Estimated by a model fitted to DFT

monoclinic HfO2, Br on O's site next to interstitial H
functional: ML-HSE06
remark: shallow levels aren't counted
0/-2 level, VBM-referenced: 5.39 eV

4H-SiC (P63mc), Te_C substitution paired with interstitial hydrogen
functional: ML-estimated HSE06
binding energy with the Fermi level at mid-gap: 1.26 eV

α-Al2O3 (R-3c), Fe_Al-Co_i complex
functional: ML-predicted HSE06
binding energy (positive if they attract) (Fe_Al(-1) + Co_i(0) → Fe_Al–Co_i(-1)): 1.29 eV